Approximate values from a learned model (not calculations):

| formula | symmetry | method | refractive index n |
|---|---|---|---|
| trigonal SrPbMn₂O₆ | P3m1, trigonal | ML-r²SCANh, of the electrons alone, at long wavelengths | 2.9 |
| monoclinic LaTa₃O₉ | C2/m, monoclinic | ML-HSE06, of the electrons alone, at long wavelengths | 2.2 |
| TeS | P1 | ML-r²SCAN and r²SCAN+rVV10 | 3.4 |
| orthorhombic Dy₂CdS₄ | Pnma, orthorhombic | ML-HSE06 | 2.3 |
| hexagonal CrMoN₄ | P6₃/mmc, hexagonal | ML-r²SCAN, of the electrons alone, at long wavelengths | 4.8 |
| Ca3Sr2O2N2 | R-3m | ML-HSE06, of the electrons alone, at long wavelengths | 2.1 |
| orthorhombic BaMn₂(P₂O₇)F₂ | Pcca, orthorhombic | ML-r²SCAN+U and HSE06 | 1.63 |
| LuNbO4 | I41/a | ML-r²SCAN | 2.1 |
| orthorhombic FeAs₃O₆ | Cmc2₁, orthorhombic | ML-r²SCANh, of the electrons alone, at long wavelengths | 2.0 |
| Sc2CCl2 | P-3m1 | ML-HSE06 | 2.5 |
| triclinic BaCoSi₂O₆ | P1̄, triclinic | ML-HSE06 | 1.7 |
| monoclinic LaPN₂ | C2/c, monoclinic | ML-HSE06 | 2.3 |
| RbScS2 | R-3m | ML-r²SCAN+rVV10 and HSE06 | 2.2 |
| triclinic Rb₆Mg₃Al₂Te₃S₆ | P1̄, triclinic | ML-HSE06 | 2.0 |
| CsTh2AsP2 | P-3m1 | ML-r²SCAN and r²SCAN+rVV10 | 3.1 |
| monoclinic LaP₃O₉ | P2₁/m, monoclinic | ML-r²SCAN | 1.63 |
| rhombohedral CaMgSO | R3m, rhombohedral | ML-r²SCAN and r²SCAN+rVV10 | 2.0 |
| orthorhombic CdGa₂S₄ | Ima2, orthorhombic | ML-HSE06 | 2.3 |
| orthorhombic KUO₂(BO₃) | Pbcm, orthorhombic | ML-r²SCAN | 1.8 |
| hexagonal HoAlCO | P6₃mc, hexagonal | ML-r²SCAN | 2.6 |
| trigonal Na₁₆Sn₂Te₂O₁₇ | P3̄c1, trigonal | ML-HSE06 | 1.7 |
| Ba2Cu3O4Cl2 | I4/mmm | ML-HSE06 | 1.9 |
| hexagonal AgBrMn₂O₄ | P6̄m2, hexagonal | ML-HSE06 | 2.6 |
| tetragonal KY₂AuO₅ | P4/mbm, tetragonal | ML-r²SCAN, of the electrons alone, at long wavelengths | 2.1 |